| Crystal | Symmetry | Method | Plasma frequency [eV] |
|---|---|---|---|
| Ca2Ag2Al | Pbcn | ML-r2SCAN | 3.5 |